At the ML-DFT (r2SCAN) level, Cd3Cu22Ge2Se12S8 (space group P21/c) shows an upper limit of the phonon spectrum of 348 cm-1.

According to ML-DFT (r2SCAN), Ca9Sc3O2 (space group C2/m) has an upper limit of the phonon spectrum of 379 cm-1.

According to ML-r²SCAN+rVV10, C3H3F3NNaO3Se (space group Pnma) has an upper limit of the phonon spectrum of 3247 cm-1.

At the ML-DFT (r2SCAN) level, AlRhO3 (space group R3m) shows an upper limit of the phonon spectrum of 788 cm-1.

At the ML-DFT (r2SCAN) level, NaZnBi6 (space group P6/mmm) shows an upper limit of the phonon spectrum of 155 cm-1.

According to ML-DFT (r2SCAN), YCu3O2(SO3)2Cl (space group Pmmn) has an upper limit of the phonon spectrum of 1109 cm-1.

At the ML-r²SCAN+U level, Co3OF5 (space group C2/m) shows an upper limit of the phonon spectrum of 711 cm-1.

According to ML-DFT (r2SCAN), SrZnSi2N4 (space group I-4) has an upper limit of the phonon spectrum of 997 cm-1.

At the ML-r²SCAN+U level, Mn6In14Ag28O27 (space group I4/m) shows an upper limit of the phonon spectrum of 559 cm-1.

At the ML-DFT (r2SCAN) level, NaErTeSe2S2 (space group P-1) shows an upper limit of the phonon spectrum of 334 cm-1.

According to ML-r²SCAN+rVV10, K2LiAgAs2 (space group Ibam) has an upper limit of the phonon spectrum of 316 cm-1.

According to ML-DFT (r2SCAN), CsAlCl4 (space group P-62m) has an upper limit of the phonon spectrum of 523 cm-1.

At the ML-DFT (r2SCAN) level, Fe5O3N3 (space group Pmm2) shows an upper limit of the phonon spectrum of 797 cm-1.

According to ML-DFT (r2SCAN), GaFe3Co5Cu2Ge9 (space group C2) has an upper limit of the phonon spectrum of 328 cm-1.

At the ML-DFT (r2SCAN) level, AgMg2InO4 (space group Cm) shows an upper limit of the phonon spectrum of 682 cm-1.

At the ML-r²SCAN+U level, SbCoO3 (space group R-3) shows an upper limit of the phonon spectrum of 717 cm-1.